Machine-learning estimates for materials that may not exist.

When cubic TcCu2 (Fd-3m, No. 227) is calculated with ML-r²SCAN, the intrinsic resistivity at 300 K is 20.3 μΩ cm.
When Th9Ta2NbTc2Au12 (Cmmm) is calculated with ML-r²SCAN, the intrinsic resistivity at 300 K is 68 μΩ cm.
We ran ML-r²SCAN on Hf4GeN2 (Cmcm) and found that its intrinsic resistivity at 300 K is 55 μΩ cm.
When tetragonal Sc3Pt3Al2 (P4bm, No. 100) is calculated with ML-r²SCAN, the intrinsic resistivity at 300 K is 48 μΩ cm.
When tetragonal SrTm3Al4In4 (P4/mmm, No. 123) is calculated with ML-r²SCAN, the intrinsic resistivity at 300 K is 22.3 μΩ cm.
We ran ML-PBEsol on monoclinic Ca2MgIn2Pd (P21/m, No. 11) and found that its intrinsic resistivity at 300 K is 32.5 μΩ cm.
We ran ML-r²SCAN on Eu2TiO4 (I4/mmm) and found that its intrinsic resistivity at 300 K is 44.1 μΩ cm.
When cubic Fe14AlGe (Pm-3m, No. 221) is calculated with ML-r²SCAN, the intrinsic resistivity at 300 K is 24.8 μΩ cm.
When tetragonal Li9Ga4Ag2 (P-4, No. 81) is calculated with ML-r²SCAN, the intrinsic resistivity at 300 K is 15.9 μΩ cm.
When hexagonal LuPdIn (P-62m, No. 189) is calculated with ML-r²SCAN, the intrinsic resistivity at 300 K is 41.0 μΩ cm.
We ran ML-r²SCAN on MgZr2Ir3 (Pmm2) and found that its intrinsic resistivity at 300 K is 21.7 μΩ cm.
We ran ML-r²SCAN on tetragonal CuFe3 (I4/mmm, No. 139) and found that its intrinsic resistivity at 300 K is 6.4 μΩ cm.
We ran ML-r²SCAN on tetragonal V5Mo4Mn (P4/mmm, No. 123) and found that its intrinsic resistivity at 300 K is 12.1 μΩ cm.
We ran ML-r²SCAN on rhombohedral Au2Ga5 (R-3m, No. 166) and found that its intrinsic resistivity at 300 K is 17.1 μΩ cm.
We ran ML-PBEsol on hexagonal V3MoMn4 (P-6m2, No. 187) and found that its intrinsic resistivity at 300 K is 28.6 μΩ cm.
When La2B3C2 (Cmmm) is calculated with ML-r²SCAN, the intrinsic resistivity at 300 K is 29.2 μΩ cm.